Approximate values: calculated results with some random noise added.

The approximate HSE06 hybrid DFT data give the binding energy (positive if they attract) (Fermi level at the conduction band's bottom) for the aluminum–aluminum complex (Al(Si)–Al(Si)) in β-Si3N4 (P63/m, hexagonal) as about -0.93 eV.
The approximate HSE06 hybrid DFT result for the binding energy (positive if they attract) (Fermi level at the conduction band's bottom) of the gallium–zinc complex (Ga(In)–Zn(In)) in bixbyite In2O3 is 0.0 eV.
For W on Hf's site next to interstitial H in monoclinic HfO2 (P21/c) (remark: some electrons of W_Hf–H_i(-2) may be the host's own), approximate HSE06 hybrid DFT gives the binding energy (positive if they attract) (W_Hf(-1) + H_i(-1) → W_Hf–H_i(-2)) as -0.1 eV.
The approximate HSE06 hybrid DFT result for the binding energy (positive if they attract) (Si_Ga(+1) + Zn_Ga(-1) → Si_Ga–Zn_Ga(0)) of the silicon–zinc complex (Si(Ga)–Zn(Ga)) in zinc-blende GaAs is about 0.17 eV.
For the hafnium–zinc complex (Hf(In)–Zn(Ga)) in monoclinic InGaZnO4 (P2/m, monoclinic, chemically ordered alloy), the binding energy (positive if they attract) (Fermi level at the conduction band's bottom) expected from approximate HSE06 hybrid DFT is about 0.06 eV.
According to approximate HSE06 hybrid DFT, the binding energy (positive if they attract) (Fermi level at the valence band's top) for Mn on Ga's site next to Zn on Ga's site in wurtzite GaN (P63mc) equals about 0.89 eV.
We consider the silicon–silicon complex (Si(Hf)–Si(Hf)) in monoclinic HfO2 (remark: some electrons of Si_Hf–Si_Hf(-4) may be the host's own; Si_Hf–Si_Hf(-4) may not be converged; some electrons of Si_Hf(-2) may be the host's own), for which the approximate HSE06 hybrid DFT binding energy (positive if they attract) (Si_Hf(-2) + Si_Hf(-2) → Si_Hf–Si_Hf(-4)) is about -0.01 eV.
According to approximate HSE06 hybrid DFT, the binding energy (positive if they attract) (Fermi level at the valence band's top) for Mg on Si's site next to interstitial Li in α-quartz SiO2 (P3221) (remark: the host may rearrange around Mg_Si–Li_i(+2); the host may rearrange around Mg_Si(+1); a lower state of Mg_Si(+1) may be missing) equals -0.2 eV.
The binding energy (positive if they attract) (Hf_Al(+1) + La_Al(+1) → Hf_Al–La_Al(+2)) obtained with approximate PBE0 for the hafnium–lanthanum complex (Hf(Al)–La(Al)) in corundum (Al2O3) is 0.0 eV.
For the beryllium–fluorine complex (Be(Si)–F(i)) in 4H-SiC (P63mc, hexagonal) (remark: the host may rearrange around Be_Si–F_i(+1); Be_Si–F_i can rearrange into a lower defect), approximate HSE06 hybrid DFT gives the binding energy (positive if they attract) (Be_Si(0) + F_i(+1) → Be_Si–F_i(+1)) as about 2.9 eV.
The approximate HSE06 hybrid DFT data give the binding energy (positive if they attract) (Fermi level at mid-gap) for Li on Al's site next to S on N's site in wurtzite AlN (P63mc) as about 1.81 eV.
